This document contains no calculations or measurements, only machine-learned estimates of what each named method would give. Some random noise has been added.

The pair binding energy obtained with ML-hybrid DFT (HSE06) for a complex of a single W vacancy and one Al atom in place of a host W atom at nearest-neighbour separation in ML WS₂ (remark: all defects neutral) is about 0.7 eV.
In the case of the Na_i defect at the junction of Al and Si(111) (remark: an idealized interface), the interface segregation energy (lowest-energy interface site minus semiconductor bulk site) from ML-DFT (r2SCAN) is about -2.0 eV.
For the manganese-phosphorus pair (Mn_i–P_Cu) in cuprite (Cu2O), ML-hybrid DFT (HSE06) gives the binding energy (positive if they attract) (between neutral defects) as about 3.21 eV.
Going by ML-hybrid DFT (HSE06), the binding energy (positive if they attract) (between neutral defects) for Mn on Si's site next to interstitial Co in zinc-blende SiGe (F-43m, an ordered alloy) should be 1.8 eV.
The ML-hybrid DFT (HSE06) prediction for the binding energy Eb for neutral defects (energy cost of separating the pair) of the Na_Ge-Li_Ge associate in rutile germanium dioxide (P4_2/mnm) is -0.7 eV.
This section concerns Ti-terminated Mn5Si3-type Ti₅Si₃(101̄1) coated with Ag(111), with Cr at 9.0 atoms per nm² at the boundary (remark: not checked against measurements), whose work of separation in ML-DFT (r2SCAN) is 2.34 J/m^2.
For one Co atom in an interstitial position at the interface that Si(001) forms with Hf (remark: an idealized interface), ML-DFT (r2SCAN) gives the segregation energy (dopant energy at the best interface site minus that inside the semiconductor) as -2.4 eV.
Going by ML-hybrid DFT (HSE06), the binding energy (positive if they attract) (between neutral defects) for interstitial B complexed with interstitial B (Bᵢ–Bᵢ) in ceria (CeO₂) (Fm-3m) should be 0.2 eV.
In the ML-DFT (r2SCAN) description of the C_Si substitutional defect where Re meets Si(111) (remark: an idealized interface), the interfacial dopant segregation energy is -0.7 eV.
Turning to the Se_P-Ni_i complex in zincblende InP (F-43m, cubic), the ML-hybrid DFT (HSE06) association energy (> 0 is attractive) for neutral pair from neutral constituents amounts to about 0.4 eV.
ML-r²SCAN+rVV10 predicts the film-substrate work of separation (including relaxation, with the impurity remaining on the surface where it is more stable) for the Ag(111)/Mn5Si3-type Ti₅Si₃(101̄0) junction incorporating Cl at 0.80 monolayer coverage (remark: this method has passed no lab check, and failed one on pairs that react) to be 0.91 J/m^2.
Evaluating the complex binding energy for neutral pair from neutral constituents (isolated defects minus complex) for the Ni-Mn pair (Ni_Zn–Mnᵢ) in cubic zinc telluride (ZnTe) (F4̄3m) with ML-hybrid DFT (HSE06) gives about 1.7 eV.
In this work, the association energy for neutral pair from neutral constituents (energy released on pairing) for an Au–vacancy defect pair (Au$_{i}$–V$_{Ga}$) in zincblende GaSb (No. 216) at the ML-hybrid DFT (HSE06) level is 2.3 eV.
For reference, the ML-hybrid DFT (HSE06) total binding energy (neutral cluster relative to all its separate neutral parts, positive if bound) for a vacancy whose nearest neighbours include one Te and one Be in diamond-cubic Ge (Fd$\bar{3}$m) is 3.4 eV.
Based on ML-DFT (r2SCAN), the bulk-to-interface transfer energy (dopant energy at the best interface site minus that in the semiconductor) for one Mn atom in an interstitial position at the interface of W on Ge(110) (remark: an idealized interface) is estimated at -3.35 eV.
Evaluating the interfacial work of separation (both surfaces relaxed, impurity retained by the one that binds it more strongly) for the Al₃Sc(111)/TiSi₂(111) (C54 type) interface with O at 0.45 monolayer coverage (remark: not checked against measurements) with ML-DFT (r2SCAN) gives 0.79 J/m^2.
